Neither calculated nor measured, every value below is a machine-learned model's estimate of what the named method would find. Some random noise has been added.

Method: estimated HSE06; property: binding energy (cost of moving the two defects far apart, all species neutral); structure: the Zr-on-Te substitution in the first coordination shell of substitutional In on the Te site in 1L MoTe2; value: about 1.0 eV.
Next is a single Cu interstitial at the interface of Ga2O3 on Si3Ge(001) (remark: an idealized interface; a learned potential made the glass), where estimated r2SCAN puts the best-site segregation energy (interface minus semiconductor interior) at -1.3 eV.
For the interface segregation energy (referenced to the dopant inside the semiconductor, negative if the best interface site attracts it) of Pb (fcc) on Si(110) with the Cu interstitial at the interface (remark: an idealized interface), estimated r2SCAN yields -1.9 eV.
For a layer of Bi(0001) on a substrate of Ti-terminated aluminium diboride-structured TiB2(0001) with 9.5e14 atoms/cm² of F sandwiched between them (remark: this method has passed no lab check, and failed one on pairs that react), the work of separation (relaxed, with the impurity staying on whichever surface gives the lower energy) at the estimated r2SCAN+rVV10 level of theory is about 0.3 J/m2.
[estimated HSE06] The full dissociation energy (cost of separating the cluster into a vacancy and individual dopants, all neutral) for a dopant-vacancy complex of composition As2V in Si is 3.51 eV.
The estimated r2SCAN+rVV10 data give the work of adhesion (energy per area to part the interface into relaxed surfaces, leaving the impurity where the energy is lower) for a layer of Au(001) on a substrate of HfO2(-111) (baddeleyite type) with 10.3 atoms/nm² of S sandwiched between them (remark: this method failed a lab check: a work of adhesion's change between two substrates) as 0.7 J/m2.
Note on H at a site normally held by S paired with a single Zr adatom at nearest-neighbour distance in 1L MoS2: binding energy (energy released when two neutral defects form a neutral pair) with estimated HSE06 is 1.9 eV.
We report the estimated r2SCAN interface segregation energy (referenced to the dopant inside the semiconductor, negative if the best interface site attracts it) for an interface between La and Ge(100) containing substitutional S (remark: an idealized interface) as about -5.6 eV.
The estimated r2SCAN+rVV10 value of the work of separation for Au(001) on FeSi-structured CoSi(110) with F at an areal density of 11.1 nm^-2 between them (remark: this method has passed no lab check, and failed one on pairs that react) is about 0.48 J/m2.
According to estimated HSE06, the complex binding energy (sum of the two neutral formation energies minus that of the neutral pair) for the nearest-neighbour pair of the Cl adatom and the Te_Se substitutional defect in 1L WSe2 equals 1.1 eV.
In the estimated r2SCAN+rVV10 description of Ca(111)/B-terminated CuAl2-structured W2B(001) with a sheet density of 1.1e15 H atoms per cm² between film and substrate (remark: this method has passed no lab check, and failed one on pairs that react), the relaxed work of separation (impurity left on the energetically preferred surface) is 1.40 J/m2.
For a system consisting of the titanium-hafnium pair (Ti_i–Hf_i) in zinc-blende ZnTe, the estimated HSE06 binding energy (positive if they attract) (between neutral defects) is about 1.05 eV.
Going by estimated HSE06, the binding energy (positive if they attract) (between neutral defects) for the (N_P + S_i) complex in InP should be 0.7 eV.
Density functional theory with estimated r2SCAN puts the work of separation after relaxation for an interface holding 6.3 atoms/nm² of F between Sn(100) and B-terminated aluminium diboride-structured ScB2(0001) (remark: not checked against measurements) at about 1.38 J/m2.
Estimated r2SCAN | a single In atom replacing Ge where CuZn meets Ge(100) (remark: an idealized interface) | segregation energy (best interface site versus semiconductor bulk, negative values favour pile-up) | about -0.6 eV
The estimated r2SCAN+rVV10 data give the impurity-modified work of separation for Pt(001) on delafossite-structured PdCoO2(01-12) with O at 1/3 monolayer coverage where the two meet (remark: this method has passed no lab check, and failed one on pairs that react) as about 1.9 J/m2.
